Surrogate-model predictions

crystal & case & method & binding energy (positive if they attract) (Fermi level at the host's own trapped hole's level) [eV] \\
\hline
m-HfO2 & interstitial beryllium beside copper at a hafnium site & ML-HSE06 & 0.44 \\